{"formula": "amorphous S0.5As0.22Ge0.21Se0.07", "xc": "ML-r2SCAN+D3", "remark": "a learned potential made the glass", "energy of formation (E_form) [eV/atom]": -0.16}